Estimated by a model fitted to DFT

surrogate r2SCAN+rVV10 gives the interface between In(101) and SrMoO4(112) (remark: this method failed a lab check: a work of adhesion's change between two substrates) an interfacial cleavage energy of 0.48 J m⁻².